# Output of a DFT surrogate for known or invented materials

* monoclinic calcium gallium nitride (Ca₃Ga₂N₄) (P2₁/c), (100) face: ML-r2SCAN mean in-plane tensile surface stress 1.30 N/m
* CaZn2Sn2 (P21/m): ML-r2SCAN wavelength of the dip in R(λ) 642 nm
* ZnAlCrO4 (Imma): ML-r2SCAN+U T_CW -40 K
* Os(0001) on Ta-ended TaN(0001) (tungsten carbide structure): ML-r2SCAN+rVV10 (remark: this method failed a lab check) θ_c 36 degrees